the β-Al0.25Ga1.75O3–β-Al0.25In0.5Ga1.25O3 heterointerface, pseudomorphic on β-Al0.5Ga1.5O3(010) was studied in an ML model of a dielectric-dependent hybrid + spin-orbit coupling (remark: this method failed a lab check), where its electron barrier from the first layer into the second equals -0.6 eV.
SrSiO3(11-1) with a Ti3Al(0001) overlayer, lattice match 3 was studied in ML-r2SCAN+rVV10 with HSE06 band edges (remark: this method failed a lab check), where its electron barrier equals 1.3 eV.
a La3Cd/HfSiO4 gate stack was studied in ML-r2SCAN meta-GGA (remark: a learned potential made the glass), where its unrelaxed work of separation equals 2.6 J/m².
AuCo2 in Pa-3 was studied in ML-PBEsol + spin-orbit coupling, where its resistivity at 300 K equals 8 μΩ cm.
Pr3Sb5O12 in I-43m, no. 217 was studied in ML-DD-r2SCANH with spin-orbit coupling (remark: 4f levels left out), where its predicted band gap equals 4.9 eV.
Within ML-r2SCAN with hybrid band edges, the Y0.6B0.4O1.29N0.14/WS2 monolayer insulator-semiconductor interface (remark: a learned potential made the glass; this method failed a lab check) is found to have an electron barrier of 3.0 eV.
Within ML-r2SCAN meta-GGA, the (310) surface of Ti3CrRu2Rh2 in P4/mmm is found to have a surface energy of 2.6 J/m².
Within ML-r2SCAN+rVV10, CsKWSe4 in P21/m is found to have a hole mass of 1.2 m_e.
Within ML-r2SCAN meta-GGA, Ru5Ir2Ag5Re2Nb2(01-12) in R3m, no. 160 is found to have a surface energy of 2.0 J/m².
Within ML-HSE06 + spin-orbit coupling, the In0.6875Al0.3125As0.25Sb0.75–Al0.1875Ga0.8125Sb heterointerface, pseudomorphic on InP(001) (remark: this method failed a lab check) is found to have a hole barrier from the first layer into the second of 0.0 eV.
Within ML-r2SCAN meta-GGA, amorphous In12Sr5As12Te71 (at.%) (remark: a learned potential made the glass) is found to have a static dielectric constant of 29.
Within ML-r2SCAN with HSE06 band edges, a Ge-on-S antisite defect (Ge(S)) in BeGeS2 in Pna21, no. 33 (remark: further charges may be stable) is found to have a transition level above valence band (0/-1) of 1.0 eV.